ML-r2SCAN gives MgIr7Se2 in I4/mmm, No. 139 a reflectivity at 550 nm of 61.3 %.
ML-r2SCAN+rVV10 predicts that Zr3Sc4GaS6 in P21/c, No. 14 has a reflectivity at 550 nm of 47.3 %.
ML-r2SCAN predicts that Mg10AgSb7Pt7Au12 in P1, No. 1 has a reflectivity at 550 nm of 49.9 %.
ML-r2SCAN gives SrSe2Pt2 in I4/mmm, No. 139 a reflectivity at 550 nm of 40.6 %.